Calculated results with some random noise added

According to approximate r²SCAN, vacancy-mediated magnesium diffusion on the titanium sublattice in TiO₂ in P4₂/mnm (rutile, 6- charge state) (remark: 1 of the search's elastic bands or relaxations gave no result, which could hide a lower path; The guest and the vacancy have formal charges of one sign, so they may repel, and be kept together only by the definition) has an energy barrier for three-dimensional migration of 1.73 eV.
According to approximate HSE, Kᵢ migration in ZrO₂ in P2₁/c (monoclinic, 1+ charge state) has an E_mig along [0 1 0] of 1.8 eV.